Surrogate-model predictions

Crystal  Functional  Remark  Work of separation [J/m²]
Fm-3m DyH2(111) on Pnma SrCaGe(001)  ML-predicted r2SCAN+rVV10  this method failed a lab check: work of separation  0.9
Mo-terminated cubic perovskite-type SrMoO3 (001) covered by W (110)  ML-predicted r2SCAN+rVV10  this method has passed no lab check, and failed one on pairs that react  3.2
P-62m TaN (10-10) on R-3c InF3 (11-20)  ML-predicted r2SCAN+rVV10  this method failed a lab check: work of separation  2.8
Im-3m W (100) on I-42d AgInTe2 (110)  ML-predicted r2SCAN+rVV10  this method failed a lab check: work of separation  2.6
P63/mmc NbSe2 (0001) on R-3m Bi (0001)  ML-predicted r2SCAN+rVV10  -  0.5
R-3m Sb (0001) on P4/nmm TaMoN (001)  ML-predicted r2SCAN+rVV10  -  0.8
P21/c As2S3(010) on Fm-3m Na2Te(110)  ML-predicted r2SCAN+rVV10  -  0.3
Pnma Co2Si (001) on P-6m2 NbN (10-10)  ML-predicted r2SCAN+rVV10  -  2.2
P63/mmc ScAl3C3 (0001) on P42/mnm TiO2 (110)  ML-predicted r2SCAN+rVV10  -  2.1
P-3m1 PtTe2 (0001) on I41/amd CaCrO4 (101)  ML-predicted r2SCAN+rVV10  this method failed a lab check: work of separation  0.3
Fd-3m LaRh2 (111) on Ibam SiS2 (100)  ML-predicted r2SCAN+rVV10  this method failed a lab check: work of separation  1.9
BaO-terminated cubic perovskite-type BaTiO3 (001) covered by Ce (111)  ML-predicted r2SCAN+rVV10  this method failed a lab check: a work of adhesion's change between two substrates  1.1
Fm-3m Co2MnSn (111) on C2/m TaTe2 (20-1)  ML-predicted r2SCAN+rVV10  -  1.8
R-3 CaSnO3 (10-14) on Pm-3m SrTiO3 (110)  ML-predicted r2SCAN+rVV10  -  1.8
Pm-3m TmAu (111) on P42/mnm TaO2 (100)  ML-predicted r2SCAN+rVV10  -  1.9
P-62m Pd2Si(10-10) on Fm-3m SrS(100)  ML-predicted r2SCAN+rVV10  this method failed a lab check: work of separation  1
P63/mmc Ta4AlC3 (0001) on Pm-3m LuMg (111)  ML-predicted r2SCAN+rVV10  -  3.3
I41/amd WB(001) on F-43m SiC(100)  ML-predicted r2SCAN+rVV10  this method failed a lab check: work of separation  5.5
Pm-3m VIr3 (100) on F-43m ZnTe (100)  ML-predicted r2SCAN+rVV10  this method failed a lab check: work of separation  2.8
I4/mcm TiSb2(110) on P63mc AlN(11-20)  ML-predicted r2SCAN+rVV10  this method failed a lab check: work of separation  1.1
Cmcm YGe (001) on Fm-3m Au (100)  ML-predicted r2SCAN+rVV10  -  2.5
Fm-3m SrCl2 (111) on Aea2 Si2CN4 (100)  ML-predicted r2SCAN+rVV10  -  0.4
Fm-3m Cu (100) on Fd-3m MgIn2S4 (100)  ML-predicted r2SCAN+rVV10  this method failed a lab check: work of separation  1.4
Pm-3n Nb3Au (110) on P63/mmc Ti2GaC (0001)  ML-predicted r2SCAN+rVV10  -  4.1